# Neural-network predictions

Crystal & Space group & Case & Theory & Remark & Result \\
\hline
VSbO5 & Pnna & - & ML-DFT-r2SCAN & - & static dielectric constant 12.3 \\
InxGa1−xAs (x = 0.125)/GaAs1−xSbx (x = 0.0625) heterojunction (substrate: GaAs(110)) & - & - & ML-HSE06 + spin-orbit coupling & this method failed a lab check & hole barrier from the first layer into the second -0.04 eV \\
Cu2InGaS4 & I-4 & Fe_{Cu} defect, at the chemical potential limit most favorable to the defect & ML-r²SCAN with HSE06 band edges & further charges may be stable & formation energy with Fermi level in mid gap 0.28 eV \\
FePdSe & P4/nmm & one palladium and one iron atom with their lattice sites swapped, charge: 0 & ML-r²SCAN+rVV10 & - & energy to exchange two nearby atoms 0.96 eV \\
Cd7Ga3Sb3S7 & Pmm2 & - & ML-DFT-r2SCAN & - & bulk modulus 54 GPa \\
TlFe3In6SiTe13 & P1 & (110) surface & ML-r²SCAN+rVV10 & - & surface energy 0.36 J/m² \\
Y5Sc12Cu6Ir6 & P-421m & - & ML-DFT-r2SCAN & - & bulk modulus 98 GPa \\
MnCd2GaSeS3 & I-42m & T = 300 K & ML-r²SCAN+rVV10 & - & isotopically pure lattice thermal conductivity 3.8 W/(m K) \\
(20-21)-oriented Ca2Cu2S3 surface & P63/mmc & - & ML-r²SCAN+rVV10 & - & surface energy 0.76 J/m² \\
melt-quenched amorphous Y28.7Ta10.6O43.1N17.6 & - & - & ML-DFT-r2SCAN & a learned potential made the glass & estimated gap with tail states 3.04 eV \\
C34H32N4O8Ca2 & P-1 & - & ML-r²SCAN+rVV10 & - & hole mass 11.7 m_e \\
CaPtSi & P213 & (100) surface & ML-r²SCAN+rVV10 & - & surface energy 1.45 J/m² \\
BaIr2Sn2 & P21/c & - & ML-DFT-r2SCAN & - & estimated band gap 0.00 eV \\
Hf2SiO3N2 & Cmcm & - & ML-DFT-r2SCAN & - & estimated band gap 3.61 eV \\
AgHg2BS4 & Pmn21 & H_{i} defect & ML-DFT-HSE06 & further charges may be stable & transition level above valence band (+1/0) 1.61 eV \\
Li2SiMoO6 & Immm & - & ML-DFT-r2SCAN & - & electronic permittivity by r2SCAN 3.78 \\
melt-quenched amorphous germanium-phosphorus-selenium (36 at.% Ge, 18 at.% P and 46 at.% Se) & - & - & ML-r²SCAN+rVV10 & a learned potential made the glass & formation energy -0.07 eV/atom \\
Ti3NbZn3Cr4Cu & P-3m1 & - & ML-DFT-r2SCAN & without LO-TO splitting & highest zone-center phonon frequency 296 cm⁻¹ \\
SrYAlS4 & P21/m & - & ML-DFT-r2SCAN & - & formation energy -2.01 eV per atom \\
C10H14Sn2N4O8 & P-1 & - & ML-r²SCAN+rVV10 & - & hole mass 7.9 m_e \\
Ag3PSeO3 & R3c & Ag_{i} defect & ML-DD-RSH-CAM & further charges may be stable & transition level above valence band (+1/0) 2.43 eV \\
RbWO3 & Im-3 & neutral Va_{O} defect, at the O-rich extreme & ML-DFT-r2SCAN & - & formation energy 6.10 eV \\
crystalline Mo3Cr/Al2O3, with 2 O/nm² at the interface & - & - & ML-DFT-r2SCAN & a learned potential made the glass; this method failed a lab check & effective work function 4.23 eV \\
RuPS & P21/c & H_{i} defect, at the chemical potential limit most favorable to the defect & ML-r²SCAN with HSE06 band edges & further charges may be stable & formation energy with Fermi level in mid gap 1.52 eV \\
(112)-oriented Pd2AlMo3 surface & I-42d & - & ML-RPBE & - & adsorption energy of C by RPBE 1.57 eV \\
NbCr2 on 4H-SiC(000-1) & - & - & ML-DFT-r2SCAN & - & interface energy 1.85 J/m² \\
α-Ga2O3 (0001) contacted by V3Si & - & - & ML-DFT-r2SCAN & - & interface energy -1.08 J/m² \\
(100)-oriented Ta7Si surface & Pm-3 & - & ML-DFT-r2SCAN & - & surface energy 2.69 J/m² \\
(112)-oriented MnZn3 surface & Immm & - & ML-DFT-r2SCAN & - & work function 4.47 eV \\
TiIr2O6 & P-31m & neutral Va_{O} defect, at the O-rich extreme & ML-DFT-r2SCAN & - & formation energy 3.49 eV \\
Zr4VMoTh2Sn2 & Pmma & - & ML-DFT-r2SCAN & - & estimated band gap 0.00 eV \\
Cd8SbAsP2I4 & P-4 & - & ML-r²SCAN+rVV10 & - & shear modulus 10.9 GPa \\